Surrogate-model predictions

formula; symmetry; system; functional; result
monoclinic HfO2; P21/c; vacancy of Hf next to interstitial Ni; surrogate HSE06; binding energy (positive if they attract) (v_Hf(-4) + Ni_i(0) → v_Hf–Ni_i(-4)) 2.06 eV
3C-CSi; -; (Cl_C–Cl_C) defect complex; surrogate HSE06; binding energy (positive if they attract) (Cl_C(+1) + Cl_C(+2) → Cl_C–Cl_C(+3)) -0.26 eV